Estimated by a model fitted to DFT

compound & case & method & binding energy evaluated at mid-gap [eV] \\
\hline
diamond cubic Si & complex of the Ge_Si substitutional defect and Cr on the Si sublattice at nearest-neighbour separation & ML-HSE06 & 0.06 \\